Predictions of a model fitted to DFT for materials that may not exist

Crystal  Space group  Method  Remark  Result
monoclinic Li2FeF5  C2/c, no. 15  ML-r²SCAN+U  -  incompressibility 57 GPa
Al0.625Ga0.375As/In0.1875Al0.5625Ga0.25As on GaAs(110)  -  ML-HSE06 with spin–orbit coupling  this method failed a lab check  CBO (In0.1875Al0.5625Ga0.25As − Al0.625Ga0.375As) -0.06 eV